Estimates, from a fitted model

Columns: ML-estimated indentation hardness [GPa]; ML-estimated incompressibility [GPa]
Rh7B2.4Si0.6, 8.6 263
Ti<sub>0.8</sub>Zr<sub>0.2</sub>B<sub>2</sub>, 25.5 245
Ti0.84Co0.16C, 29.2 253
Ni<sub>4</sub>Ru, 1.63 217
NiCs<sub>2</sub>H<sub>4</sub>, 1.36 12.0
VZr<sub>2</sub> [Fd-3m], 3.02 97
Sn<sub>4</sub>Cu<sub>3</sub>, 3.14 79
ScNi3B0.88C0.12, 9.9 178